Properties predicted by machine learning for known or invented materials

compound  space group  functional  remark  result
rhombohedral Se7ScEr8Te16  #166  ML-r2SCAN+rVV10  -  shear modulus 13.6 GPa
amorphous 65Ga2O3·19Sc2O3·10Y2O3·6Al2O3  -  ML-HSE06  a learned potential made the glass  predicted gap with tail states 4.53 eV